Surrogate-model predictions

Within ML-predicted r2SCAN, interstitially diffusing B in charge state +1 in LiTaO3 (rhombohedral) is found to have a migration barrier of 1.24 eV.

Vanadium migration by the interstitial mechanism in Sc2O3 (Ia-3) (bixbyite, charge +3) was studied in ML-predicted DFT-r2SCAN, where its migration barrier equals 2.03 eV.

Within ML-predicted DFT-HSE06, vanadium hopping between interstitial positions in La2O3 (P-3m1, No. 164) (hexagonal, q = +1) is found to have a migration barrier of 1.27 eV.

Ga hopping via vacancies in ZnTe (F-43m) (zinc-blende, on Te's site, paired with a vacancy of Te, charge +1) was studied in ML-estimated r2SCAN, where its migration barrier equals 1.65 eV.

The interstitial Ni atom with charge +1 in zinc-blende BAs was studied in ML-estimated r2SCAN, where its diffusion barrier equals 1.23 eV.

Within ML-estimated HSE06, Na_Ga with a neighbouring V_Ga in charge state -5 in GaN (P63mc) (wurtzite) is found to have a migration barrier of 2.28 eV.

Within ML-predicted HSE06, diffusing Zr interstitials, q = 0 in zinc-blende CdTe is found to have a migration barrier of 1.11 eV.

The -2 state of C on Al moving with a neighbouring V_Al in Al2O3 (R-3c) (corundum) was studied in estimated r2SCAN, where its migration energy equals 2.53 eV.

Be_i [+2] in diamond was studied in estimated r2SCAN, where its rate-limiting migration barrier equals 1.19 eV.

Within surrogate r2SCAN, Ga on interstitial sites [+3] in MoS2 (bulk 2H) is found to have an activation energy for migration of 1.14 eV.

Vanadium migration by the interstitial mechanism in Ga2O3 (C2/m) (β-phase, charge +5) was studied in ML-r²SCAN, where its migration barrier equals 1.1 eV.

Within ML-predicted r2SCAN, I migration by the interstitial mechanism in BN (F-43m) (zinc-blende, charge +1) is found to have a migration barrier of 2.74 eV.

Within ML-r2SCAN, Ag migration by the interstitial mechanism in Si2N2O (Cmc21) (orthorhombic, charge +2) is found to have a rate-limiting migration barrier of 0.7 eV.

C substituting O and migrating via a O vacancy with charge +2 in HfO2 (polar orthorhombic) was studied in estimated HSE06, where its hopping barrier for long-range diffusion equals 1.49 eV.

S interstitial in the -2 charge state in Y2O3 (bixbyite) was studied in ML-estimated r2SCAN, where its kinetic barrier to long-range diffusion equals 1.71 eV.

Within ML-predicted HSE06, the +3 state of Br substituting As and migrating via a As vacancy in GaAs (F-43m) (zinc-blende) is found to have a migration barrier of 2.45 eV.

Pt in interstitial configuration carrying total charge +4 in anatase TiO2 was studied in estimated r2SCAN, where its migration barrier equals 1.84 eV.